ordered Hg₀.₅Zn₀.₅Se₀.₅S₀.₅ [Cm, No. 8] | ML-HSE06 hybrid DFT | estimated bandgap 1.22 eV
amorphous Fe62Si38 oxide | ML-r2SCAN with HSE06's shift (remark: a learned potential made the glass; this method failed a lab check) | estimated Eg (Tauc) 4.28 eV